Neural-network predictions for known or invented materials:

According to ML-DFT-r2SCAN, Hf12V2Zn9Ir in R-3m has a predicted energy gap of 0.00 eV.
According to ML-r²SCAN+rVV10 with HSE06 band edges, monoclinic ZrSe3(001) covered by cubic ScSe(100) (remark: this method failed a lab check) has an n-SBH of 0.21 eV.
According to ML-DFT-r2SCAN, a Ca3O2Se(110) slab in Cmc21 has a valence band maximum below the vacuum level of 4.54 eV.
At the ML-DFT-r2SCAN level, the (11-20) surface of InZr3N4 in R-3m shows an E_surf of 1.34 J/m2.
At the ML-DD-RSH-CAM level, a H vacancy defect (Vac(H)) in calcium hydroxychloride in Pnma (remark: further charges may be stable) shows a (0/−) charge transition level above the VBM of 3.56 eV.
At the ML-DFT-r2SCAN level, Zn6NiMo3Ir3 in I-42m shows an electrical resistivity at 300 K of 41.9 μΩ·cm.
At the ML-DFT-r2SCAN level, RhCu9Al8 in P2/c shows an enthalpy of formation of -0.32 eV/atom.
At the ML-r²SCAN+rVV10 level, ordered K0.5Li0.5AgBr1.5Cl0.5 in I222 (remark: without LO-TO splitting) shows a highest optical phonon frequency at Γ of 350 cm^-1.
According to ML-r²SCAN+rVV10 with HSE06 band edges, Pnma YF3(010) on C2221 CaNb2O6(010) has a valence band discontinuity ΔEv (positive if higher in YF3) of -2.56 eV.
According to ML-r²SCAN+rVV10, the (10-11) surface of RbPSe3 in P3121 has a valence band maximum below the vacuum level of 5.07 eV.
At the ML-rev-vdW-DF2 level, BaMoS4 in C2/m shows a predicted energy gap of 1.01 eV.
At the ML-DFT-r2SCAN level, Dy3Ni3Cu in Cmcm shows an enthalpy of formation of -0.38 eV/atom.
According to ML-r²SCAN+U, CoGe(BO3)2 in R-3 has a hole effective mass mp* of 7.0 m_0.
At the ML-r²SCAN+U level, ordered Mg0.5Zn0.5PdAu2O6 in Cc (300 K) shows an isotope-pure lattice thermal conductivity (LTC) of 12.4 W/mK.
At the ML-DD-RSH-CAM with spin-orbit coupling level, YInAl2O6 in R3 shows a predicted energy gap of 6.73 eV.
At the ML-r²SCAN and HSE06 level, Lu2F5 in P-3m1 shows an ε∞ of 2.85.
At the ML-DFT-r2SCAN level, a Nd2NbP(011) slab in Cmcm shows an electron work function of 3.01 eV.
According to ML-DFT-r2SCAN, IrSbS in P213 (300 K) has an isotope-pure lattice thermal conductivity (LTC) of 23.8 W/mK.
According to ML-HSE06, on the structure from r²SCANh, Zn3Ti4W3O20 in P2/c has an ε∞ (HSE06) of 5.00.
According to ML-DFT-r2SCAN, cadmium germanium phosphide in C2 (remark: without LO-TO splitting) has a highest optical phonon frequency at Γ of 392 cm^-1.
According to ML-DFT-HSE06, NiSc2O4 in P-31m has a predicted energy gap of 4.74 eV.
At the ML-r²SCAN+rVV10 level, CsKZnCl4 in P21/m shows an enthalpy of formation of -2.00 eV/atom.
At the ML-DFT-r2SCAN level, NbCoRhIn in Pm shows a bare plasma frequency ωpl of 1.47 eV.
At the ML-r²SCAN+D3 level, amorphous Ge7S3Se80Te10 (remark: a learned potential made the glass) shows a formation energy of 0.04 eV/atom.
According to ML-DFT-r2SCAN, a Ra2Sr2Zr3O8Se2(211) slab in I4/mmm has a valence band maximum below the vacuum level of 3.75 eV.
At the ML-DFT-r2SCAN level, a neutral N vacancy in Ba2WN3 in Cmce (N-rich) shows a formation energy E_f of 3.10 eV.
According to ML-r²SCAN, quasi-harmonic to first order, cadmium cobaltite in P4122 has a mean linear thermal expansion coefficient at room temperature from r2SCAN of 6.8 ppm/K.
At the ML-r²SCAN on a learned potential's paths level, Zn vacancy migration in Y3Zn3C in Fd-3m (path: the easiest) shows an activation energy for migration of 0.75 eV.
According to ML-DFT-HSE06, a Ge atom occupying an As lattice site (Ge(As)) in cobalt triarsenide in Im-3 (remark: further charges may be stable) has a (0/−) charge transition level above the VBM of 0.01 eV.
At the ML-r²SCAN+rVV10 with HSE06 band edges level, the Pb(100)/1L SnS junction (remark: this method failed a lab check) shows an n-SBH of 0.83 eV.
At the ML-HSE06+SOC level, Al0.0625Ga0.9375As/Al0.4375Ga0.5625As on GaAs(001) (remark: this method failed a lab check) shows a valence band discontinuity ΔEv (positive if higher in Al0.0625Ga0.9375As) of 0.22 eV.
At the ML-r²SCAN+rVV10 with HSE06 band edges level, the cubic RbCl(100)/rhombohedral KLaS2(10-14) heterojunction shows a valence band discontinuity ΔEv (positive if higher in RbCl) of -2.24 eV.